Surrogate-model predictions

When the Cu_Ga-V_In pair in In0.5Ga0.5As, with In and Ga in alternate (001) planes (the real alloy is mostly random) is calculated with surrogate HSE06, the binding energy when E_F lies at the conduction band's bottom is -0.25 eV. We ran estimated HSE06 hybrid DFT on Bi on C's site next to interstitial vanadium (V, which isn't a vacancy) in 3C-SiC (F-43m) and found that its pairing energy for neutral pair from neutral constituents (isolated defects minus complex) is 0.91 eV. When lithium replacing a beryllium atom next to tantalum in place of one beryllium atom in wurtzite BeO (P63mc) is calculated with ML-predicted HSE06, the binding energy (positive if they attract) (Fermi level at the valence band's top) is 0.82 eV. When the Nb_Hf-Na_i complex in monoclinic HfO2 is calculated with estimated HSE06, the fixed-charge binding energy (q = +1) is 0.18 eV. We ran ML-estimated HSE06 on the Se_O substitutional defect immediately neighbouring the Al_Si substitutional defect in quartz (SiO2) (P3221) and found that its Fermi-level-dependent binding energy at mid-gap is 0.15 eV. When the Ge_C-Se_C pair in C (Fd-3m) is calculated with estimated HSE06, the reaction energy gain for Ge_C(0) + Se_C(0) → Ge_C–Se_C(0) is -0.75 eV. When C occupying one Zn site next to As substituting for O in wurtzite ZnO (P63mc) is calculated with surrogate HSE06, the binding energy in the neutral charge state is 3.36 eV. When a Fe_Ga substitution paired with a H_i interstitial in zinc-blende GaP (F-43m) is calculated with ML-HSE06, the binding energy (attraction positive) for Fe_Ga(-1) + H_i(+1) → Fe_Ga–H_i(0) is 1.15 eV. We ran ML-estimated HSE06 on Sc at a site normally held by Ga paired with the C_O substitutional defect at nearest-neighbour distance in β-Ga2O3 (C2/m) and found that its fixed-charge binding energy for C_O(-2) + Sc_Ga(0) → C_O–Sc_Ga(-2) is -0.59 eV. When Si occupying one Al site adjacent to the B-on-Al substitution in zinc-blende AlAs is calculated with ML-predicted HSE06, the binding energy (positive if they attract) (between neutral defects) is -0.01 eV. We ran ML-HSE06 on Ca on the Zn site beside an Ag_Zn substitution in cubic ZnS and found that its defect-pair binding energy for Ag_Zn(0) + Ca_Zn(0) → Ag_Zn–Ca_Zn(0) is 0.11 eV. When B on Zn's site next to a vacancy of Te in zinc-blende ZnTe is calculated with surrogate HSE06, the binding energy (positive if they attract) (Fermi level at the conduction band's bottom) is 0.42 eV. We ran ML-predicted HSE06 on P on Zr's site next to Ta on Zr's site in monoclinic ZrO2 and found that its binding energy of the complex formed via P_Zr(+1) + Ta_Zr(+1) → P_Zr–Ta_Zr(+2) is 0.19 eV. When Hf on Ga's site next to interstitial vanadium (V, which isn't a vacancy) in wurtzite GaN (P63mc) is calculated with ML-HSE06, the binding energy (positive if they attract) (between neutral defects) is 0.59 eV. When Ti at a site normally held by Al and the W-on-Al substitution on neighbouring sites in α-Al2O3 is calculated with ML-estimated HSE06, the complex binding energy, Ti_Al(-1) + W_Al(-1) → Ti_Al–W_Al(-2) is 0.4 eV. When Mo on Y's site next to Si on Y's site in cubic Y2O3 (Ia-3) is calculated with estimated HSE06, the binding energy (positive if they attract) (Mo_Y(-2) + Si_Y(-1) → Mo_Y–Si_Y(-3)) is 0.63 eV. We ran surrogate HSE06 on C substituting for Al next to Mg at a La site in rhombohedral LaAlO3 (R-3c) and found that its binding energy when E_F lies at the valence band's top is 0.52 eV. When a vacant S site with the In-on-Mo substitution as its nearest neighbour in 2H-MoS2 (P63/mmc) is calculated with surrogate HSE06, the energy lowering upon pairing, In_Mo(-1) + v_S(0) + h⁺ → In_Mo–v_S(0) is 0.65 eV. When the H_i-O_i pair in 2H-WSe2 (P63/mmc) is calculated with ML-estimated HSE06, the energy lowering upon pairing, H_i(+1) + O_i(-2) → H_i–O_i(-1) is 1.41 eV. When interstitial Cl next to interstitial Cl in rutile SnO2 is calculated with ML-HSE06, the binding energy with pair and constituents neutral is 0.23 eV. We ran ML-predicted HSE06 on La on Ge's site next to Sb on Si's site in zinc-blende SiGe (F-43m) (an ordered alloy) and found that its equilibrium binding energy at the conduction band's bottom is 0.56 eV. We ran surrogate HSE06 on the As_In-Mn_In complex in zinc-blende InP and found that its binding energy evaluated at the conduction band's bottom is 0.11 eV. When La substituting for Al beside a Be_Al substitution in wurtzite AlN (P63mc) is calculated with estimated HSE06, the defect-pair binding energy for Be_Al(0) + La_Al(+2) → Be_Al–La_Al(+2) is 0.9 eV. We ran estimated HSE06 on the Ga_Si-Be_i complex in β-Si3N4 (P63/m) and found that its binding energy for all-neutral constituents is 3.37 eV. We ran estimated HSE06 on a nearest-neighbor pair of magnesium substituting for germanium and substitutional gallium on the germanium sublattice in rutile GeO2 (P42/mnm) and found that its binding energy with the Fermi level at mid-gap is -0.84 eV. When a copper atom at an interstitial site next to interstitial copper in bixbyite In2O3 is calculated with ML-estimated HSE06, the fixed-charge binding energy (q = +1) is 0.1 eV. When the first-neighbour pair formed by Sr on the Si sublattice and the Fe interstitial in sinoite (Si2N2O) is calculated with estimated HSE06, the binding energy (positive if they attract) (between neutral defects) is 3.85 eV. We ran estimated HSE06 on one I atom in place of a host Se atom as a nearest neighbour of the S-on-Se substitution in zinc-blende ZnSe and found that its energy lowering upon pairing, I_Se(+1) + S_Se(0) → I_Se–S_Se(+1) is 0.05 eV. When the nearest-neighbour configuration of Li on the Ga sublattice and Te on the O sublattice in InGaZnO4 (P2/m) (an ordered alloy) is calculated with ML-estimated HSE06, the binding energy (positive if they attract) (between neutral defects) is 3.23 eV. When Li in place of one Cu atom next to a Mg_Cu substitution in cuprite Cu2O is calculated with ML-predicted HSE06, the complex binding energy, Li_Cu(0) + Mg_Cu(-1) → Li_Cu–Mg_Cu(-1) is 0.06 eV. When the Te_Si-Fe_i complex in diamond cubic Si (Fd-3m) is calculated with estimated HSE06, the binding energy (positive if they attract) (Fermi level at the valence band's top) is -0.6 eV. We ran ML-estimated HSE06 on Cl at a Sb site paired with an extra, interstitial Li atom in zinc-blende GaSb and found that its neutral binding energy is 0.39 eV.